Surrogate-model predictions

tetragonal SrMoO₄ (001) grown on perovskite NdScO₃ (100)
functional: ML-estimated r²SCAN+rVV10
work of separation: 1.27 J/m²

hexagonal Ta₄AlC₃ (0001) grown on rhombohedral Bi₂Te₃ (0001)
functional: ML-estimated r²SCAN+rVV10
remark: this method failed a lab check: work of separation
work of separation: 2.1 J/m²

Pm-3m Sc3InN(100) on Fm-3m SnF3(100)
functional: ML-estimated r²SCAN+rVV10
remark: this method failed a lab check: work of separation
work of separation: 3.87 J/m²

Pm-3m PrMg(100) on I-42m Cu2CdSiTe4(001)
functional: ML-estimated r²SCAN+rVV10
remark: this method failed a lab check: work of separation
work of separation: 2.23 J/m²

P63/mmc AuSn(10-10) on Fm-3m Cu(111)
functional: ML-estimated r²SCAN+rVV10
work of separation: 2.03 J/m²

P63/mmc Cr2AlC(10-10) on P63/mmc Co(0001)
functional: ML-estimated r²SCAN+rVV10
work of separation: 2.72 J/m²

hexagonal Be (101̄0) grown on cubic TiC (100)
functional: ML-estimated r²SCAN+rVV10
work of separation: 2.6 J/m²

W (110) on top of V-terminated SrVO₃ (001) (cubic perovskite structure)
functional: ML-estimated r²SCAN+rVV10
remark: this method has passed no lab check, and failed one on pairs that react
work of separation: 3.13 J/m²

Fm-3m HfB12(100) on C2221 Y3TaO7(010)
functional: ML-estimated r²SCAN+rVV10
remark: this method failed a lab check: work of separation
work of separation: 1.67 J/m²

hexagonal Hf (101̄1) grown on hexagonal Mg (101̄0)
functional: ML-estimated r²SCAN+rVV10
work of separation: 2.37 J/m²

cubic Ir (110) grown on M'-GdTaO₄ (001)
functional: ML-estimated r²SCAN+rVV10
remark: this method failed a lab check: work of separation
work of separation: 1.83 J/m²

face-centered cubic Ag (110) grown on tetragonal Ba₂SnO₄ (001)
functional: ML-estimated r²SCAN+rVV10
remark: this method failed a lab check: work of separation
work of separation: 0.93 J/m²

cubic YB₆ (111) grown on hexagonal Hf (0001)
functional: ML-estimated r²SCAN+rVV10
work of separation: 3.8 J/m²

monoclinic Pt₃Si (101̄) grown on orthorhombic Sb₂Se₃ (100)
functional: ML-estimated r²SCAN+rVV10
remark: this method failed a lab check: work of separation
work of separation: 1.16 J/m²

tetragonal NbP (101) grown on spinel ZnRh₂O₄ (110)
functional: ML-estimated r²SCAN+rVV10
remark: this method failed a lab check: work of separation
work of separation: 3.87 J/m²

cubic YbHg (110) grown on cubic PdCu₃ (111)
functional: ML-estimated r²SCAN+rVV10
work of separation: 2.71 J/m²

Fm-3m NiO(100) on R-3 Ba2BiSbO6(11-20)
functional: ML-estimated r²SCAN+rVV10
work of separation: 0.96 J/m²

Pm-3m HoHg(111) on R-3m RbYS2(10-14)
functional: ML-estimated r²SCAN+rVV10
remark: this method failed a lab check: work of separation
work of separation: 1.08 J/m²

cubic MgPd (111) grown on hcp Lu (0001)
functional: ML-estimated r²SCAN+rVV10
work of separation: 3.37 J/m²

monoclinic As₂S₃ (010) grown on cubic Mg₂Sn (111)
functional: ML-estimated r²SCAN+rVV10
work of separation: 0.61 J/m²

hexagonal YCu₅ (0001) grown on orthorhombic Zr₃AlN (010)
functional: ML-estimated r²SCAN+rVV10
work of separation: 3.55 J/m²

Im-3m Li(100) on Fm-3m ScSe(100)
functional: ML-estimated r²SCAN+rVV10
work of separation: 0.72 J/m²

β-Mo₂N (001) grown on cubic YPt₃ (100)
functional: ML-estimated r²SCAN+rVV10
work of separation: 4.14 J/m²

cubic YbHg (100) grown on tetragonal TiAlN₂ (110) [rock salt (100)]
functional: ML-estimated r²SCAN+rVV10
work of separation: 1.23 J/m²

cubic AlAs (110) grown on tetragonal InGaAs₂ (100) [zincblende (110)]
functional: ML-estimated r²SCAN+rVV10
work of separation: 1.68 J/m²

P-6m2 ZrTe(10-11) on P21 AsS2(100)
functional: ML-estimated r²SCAN+rVV10
remark: this method failed a lab check: work of separation
work of separation: 2.34 J/m²

CaCu5-type YCo₅ (0001) grown on rhombohedral MgAl₂Se₄ (0001)
functional: ML-estimated r²SCAN+rVV10
remark: this method failed a lab check: work of separation
work of separation: 0.96 J/m²

Cmcm TiSi2(021) on Fm-3m Pd(111)
functional: ML-estimated r²SCAN+rVV10
work of separation: 4.33 J/m²

orthorhombic Y₄C₅ (110) grown on tetragonal CuAu (101)
functional: ML-estimated r²SCAN+rVV10
work of separation: 2.12 J/m²

I4/mcm Hf2Ge(211) on Pnma Ni2Ge(001)
functional: ML-estimated r²SCAN+rVV10
work of separation: 3.84 J/m²

P-421c Pd4S(100) on I4/mmm Y2BiO2(101)
functional: ML-estimated r²SCAN+rVV10
work of separation: 1.99 J/m²

tetragonal MgSiAs₂ (110) grown on cubic Rb₂O (111)
functional: ML-estimated r²SCAN+rVV10
work of separation: 0.42 J/m²